tetragonal CdSnAs2 (110) deposited on hexagonal BN (0001)
functional: ML-r2SCAN+rVV10 with HSE06 band edges
band offset VBM(CdSnAs2) − VBM(BN): 1.72 eV

defect chalcopyrite ZnAl2Se4 (100) deposited on trigonal CaMg2As2 (0001)
functional: ML-r2SCAN+rVV10 with HSE06 band edges
band offset VBM(ZnAl2Se4) − VBM(CaMg2As2): -2.88 eV

tetragonal LiOH (001) deposited on orthorhombic LaInO3 (100)
functional: ML-r2SCAN+rVV10 with HSE06 band edges
band offset VBM(LiOH) − VBM(LaInO3): -0.51 eV

C2/c ZnSiO3(100) on P63/m Si3N4(10-10)
functional: ML-r2SCAN+rVV10 with HSE06 band edges
band offset VBM(ZnSiO3) − VBM(Si3N4): -1.98 eV

orthorhombic FeSe2 (101) deposited on rhombohedral SrCN2 (11-20)
functional: ML-r2SCAN+rVV10 with HSE06 band edges
band offset VBM(FeSe2) − VBM(SrCN2): 0.92 eV

tetragonal LaOF (001) deposited on cubic PtS (100)
functional: ML-r2SCAN+rVV10 with HSE06 band edges
band offset VBM(LaOF) − VBM(PtS): -1.75 eV

tetragonal AgLaOS (001) deposited on hexagonal BN (0001)
functional: ML-r2SCAN+rVV10 with HSE06 band edges
band offset VBM(AgLaOS) − VBM(BN): 2.64 eV

rhombohedral Al6Ge5 (11-20) deposited on GeBi2S4 (0001) [R-3m]
functional: ML-r2SCAN+rVV10 with HSE06 band edges
band offset VBM(Al6Ge5) − VBM(GeBi2S4): 0.89 eV

trigonal SnS2 (0001) deposited on scheelite CaWO4 (112)
functional: ML-r2SCAN+rVV10 with HSE06 band edges
band offset VBM(SnS2) − VBM(CaWO4): 1.14 eV

hexagonal PrBr3 (10-10) deposited on orthorhombic AlO2H (100)
functional: ML-r2SCAN+rVV10 with HSE06 band edges
remark: 4f levels left out
band offset VBM(PrBr3) − VBM(AlO2H): 0.24 eV

R-3 MgTiO3(0001) on I41/a SrWO4(112)
functional: ML-r2SCAN+rVV10 with HSE06 band edges
band offset VBM(MgTiO3) − VBM(SrWO4): 0.77 eV

cubic Li2S (111) deposited on zinc-blende ZnTe (110)
functional: ML-r2SCAN+rVV10 with HSE06 band edges
band offset VBM(Li2S) − VBM(ZnTe): -0.29 eV

rhombohedral Ga2O3 (01-12) deposited on monoclinic Bi2In4S9 (100)
functional: ML-r2SCAN+rVV10 with HSE06 band edges
band offset VBM(Ga2O3) − VBM(Bi2In4S9): -1.44 eV

I-4 ZnAl2Se4(001) on Fm-3m BaTe(100), fit 2
functional: ML-r2SCAN+rVV10 with HSE06 band edges
band offset VBM(ZnAl2Se4) − VBM(BaTe): -0.54 eV

tetragonal LaOCl (001) deposited on cubic PbS (110)
functional: ML-r2SCAN+rVV10 with HSE06 band edges
band offset VBM(LaOCl) − VBM(PbS): -3.23 eV

Cmce Ba2PdF6(100) on Fd-3m Si(111), fit 3
functional: ML-r2SCAN+rVV10 with HSE06 band edges
band offset VBM(Ba2PdF6) − VBM(Si): -2.38 eV